Predictions of a model fitted to DFT for materials that may not exist.

[ML-r2SCAN+rVV10 with HSE06 band edges] monolayer SnSe2 on Rh(100) (remark: this method failed a lab check): n-type Schottky barrier height = 0.26 eV
[ML-r²SCAN] CsLaSe2O6 [C2/c], (010) face: surface formation energy = 0.28 J/m^2
[ML-HSE06 + SOC] In0.1875Ga0.8125Sb/In0.5625Ga0.4375As0.625Sb0.375 on In0.0625Ga0.9375Sb(001) (remark: this method failed a lab check): conduction-band edge of In0.5625Ga0.4375As0.625Sb0.375 above that of In0.1875Ga0.8125Sb = -0.53 eV
[ML-HSE06 + SOC] ZnSe0.6875Te0.3125/Si0.03125Ge0.96875 on GaAs(001) (remark: this method failed a lab check): valence-band edge of ZnSe0.6875Te0.3125 above that of Si0.03125Ge0.96875 = -0.93 eV
[ML-r²SCAN] amorphous Mg29Ge8S27Sb36 (remark: a learned potential made the glass): static dielectric constant = 21.2
[ML-r²SCAN] amorphous Sr61Si29Al10 oxide (remark: a learned potential made the glass): estimated band gap Eg including band-tail states = 3.86 eV
[ML-r²SCAN] FeBa on amorphous HfO2 (remark: a learned potential made the glass): rigid work of separation = 2.17 J/m^2
[ML-DD-r2SCANH with spin-orbit coupling] RbPaMo2Pt2O13 [P1]: estimated band-gap energy = 3.17 eV
[ML-r²SCAN] ZrPd3–SiGe(100) interface: interface energy E_int = 0.79 J/m^2
[ML-RPBE] HfGe2Al [Cmcm], (111) face: RPBE adsorption energy of N = -0.56 eV
[ML-HSE06] PaYN2Se [I4mm]: estimated band-gap energy = 2.39 eV
[ML-r²SCAN] Au [Fm-3m], dilute Ba solute: enthalpy of solution from the pure element = -0.27 eV
[ML-r2SCAN+rVV10] SnFeSi [Pnma]: shear modulus μ = 57 GPa
[ML-r2SCAN on a learned potential's paths] Rh2Pd2Sn3Cd2Y4 [I4/mmm], Y vacancy hopping, path: the easiest: barrier height for migration = 1.44 eV
[ML-HSE06 + SOC] In0.1875Ga0.8125As/InAs0.25P0.75 on InP(001) (remark: this method failed a lab check): conduction-band edge of InAs0.25P0.75 above that of In0.1875Ga0.8125As = 0.10 eV
[ML-r2SCAN with HSE06 band edges] Au2Pb–In2AsP(001) interface (remark: this method failed a lab check): n-type Schottky barrier height = 0.07 eV